# Learned estimates of DFT results for possibly hypothetical materials (not first-principles results)

NaHgVO4 (sodium mercury vanadium oxide) in P21/c, #14, (010) surface; ML-r2SCAN meta-GGA; ionization energy: 6.80 eV
AlGdCO5 in Pbam, #55; ML-r2SCAN+U; bulk modulus: 169 GPa